A fitted model's guesses (not calculations):

Compound; Space group; Method; Estimated band gap [eV]
Li3AlCO5; Pna21; ML-hybrid DFT (HSE06); 7.06